Formula & Functional & Remark & Result \\
\hline
Tm$_{2}$O$_{3}$ gate dielectric on GaAs & ML-r2SCAN with hybrid band edges & a learned potential made the glass; this method failed a lab check; 4f levels left out & conduction band offset (Tm$_{2}$O$_{3}$ relative to GaAs) 1.8 eV \\
Ta$_{0.6}$Ti$_{0.4}$O$_{2.3}$ gate dielectric on single-layer MoSe$_{2}$ & ML-r2SCAN with hybrid band edges & a learned potential made the glass; this method failed a lab check & conduction band offset (Ta$_{0.6}$Ti$_{0.4}$O$_{2.3}$ relative to MoSe$_{2}$) 0.4 eV \\